About these data: all values are estimated by a machine-learned model of the named method and are neither calculated nor measured. Some random noise has been added.

Method: ML-predicted HSE06; property: E_bind (neutral pair from neutral constituents, positive means attraction); structure: Cu at a substitutional site adjacent to Cd at a substitutional site in Ge (germanium); value: 0.90 eV.
Within the ML-predicted HSE06 approximation, the E_bind for neutral pair from neutral constituents (energy cost of separating the pair) for interstitial H next to interstitial Ta in diamond-cubic Ge (Fd-3m) takes the value 1.7 eV.
The ML-predicted HSE06 result for the binding energy (positive if they attract) (between neutral defects) of the Co–Zn complex (Coᵢ–Zn(Ge)) in Ge is 1.51 eV.
For a vacancy decorated with one Sb and two Sn on adjacent substitutional sites in diamond cubic Si (remark: all defects neutral), the total cluster binding energy at the ML-predicted HSE06 level of theory is about 3.5 eV.
Evaluating the binding energy for neutral pair from neutral constituents (positive = bound) for Mn on Si's site next to interstitial Zn in diamond cubic Si (Fd-3m) with ML-predicted HSE06 gives about 2.2 eV.
The ML-predicted HSE06 prediction for the stepwise interstitial binding energy of a single vanadium interstitial trapped by a vacancy whose nearest neighbours include three Zn in germanium (remark: all defects neutral) is 2.3 eV.
The table lists the ML-predicted HSE06 E$_{bind}$ for neutral pair from neutral constituents (energy cost of separating the pair) for Ag on Si's site next to Ta on Si's site in zinc-blende SiGe (F-43m, an ordered alloy) as 1.2 eV.
In this work, the total vacancy-dopant binding energy for a single BAl2V defect in diamond-cubic Ge (Fd-3m) (remark: all defects neutral) at the ML-predicted HSE06 level is about 1.00 eV.
Based on ML-predicted HSE06, the binding energy E$_{b}$ (neutral defects, positive if bound) for the Al–In complex (Al$_\text{i}$–In$_\text{Ge}$) in diamond-cubic Ge (#227) is estimated at about 1.3 eV.
Our ML-predicted HSE06 estimate of the E_bind (isolated defects minus complex) for neutral pair from neutral constituents for the hydrogen-palladium pair (H_i–Pd_Si) in zinc-blende SiGe (alloy with ordered site occupancy) is 1.9 eV.
For a complex of the nitrogen interstitial and a nickel substitutional (N<sub>i</sub>–Ni<sub>Si</sub>) in elemental silicon, ML-predicted HSE06 gives the pair binding energy (> 0 is attractive) for neutral pair from neutral constituents as about 1.08 eV.
If ML-predicted HSE06 is used for the V_Si-Co_Si associate in Si-I, the resulting binding energy Eb (neutral pair from neutral constituents, positive = bound) is 2.1 eV.
The table lists the ML-predicted HSE06 E_bind for neutral defects (energy released on pairing) for Cl on Si's site next to interstitial Zr in diamond cubic Si (Fd-3m) as 2.8 eV.
[ML-predicted HSE06] The neutral-interstitial binding energy for a complex of one vacancy and one Al on adjoining lattice sites in Si after capturing a single Sc interstitial is 2.67 eV.
Checked the ML-predicted HSE06 binding energy Eb for neutral pair from neutral constituents (> 0 is attractive) for a silver–sulfur defect pair (AgSi–SSi) in silicon-I and got about 2.4 eV.
The ML-predicted HSE06 functional places the neutral-interstitial binding energy for one Nb atom in an interstitial position trapped by the vacancy-centred TeV cluster in silicon at 2.8 eV.
